Surrogate-model predictions

| Crystal | Method | Remark | Interface separation energy [J/m2] |
|---|---|---|---|
| cubic CdSe(100) covered by rhombohedral Ni<sub>3</sub>C(10-14) | ML-estimated r²SCAN+rVV10 | this method failed a lab check: work of separation | 1.85 |